Estimated by a model fitted to DFT

Sc5Si3 (0001)/CdBr2 (0001) [4H polytype] by ML-predicted r²SCAN+rVV10 (remark: this method failed a lab check: work of separation) → work of interfacial separation 1.2 J m⁻²
TbTe (100)/LaS (100) by ML-predicted r²SCAN+rVV10 → work of interfacial separation 1.23 J m⁻²